Surrogate-model predictions

surrogate r²SCAN+rVV10 run on I41/amd TiO2(101) on P63mc GaN(11-20) finished: ideal work of separation (W_sep) = 0.9 J/m2
surrogate r²SCAN+rVV10 run on La₂O₂S (011̄1) (P3̄m1)/NaLuS₂ (101̄4) (R3̄m) interface finished: ideal work of separation (W_sep) = 1.2 J/m2
surrogate r²SCAN+rVV10 run on K₂MgH₄ (001) (I4/mmm)/BaAgP (101̄0) (P6₃/mmc) interface finished: ideal work of separation (W_sep) = 0.5 J/m2
surrogate r²SCAN+rVV10 run on Cr(110) on Li2O(111) (antifluorite structure) (remark: this method failed a lab check: a work of adhesion's change between two substrates) finished: separation work = 0.6 J/m2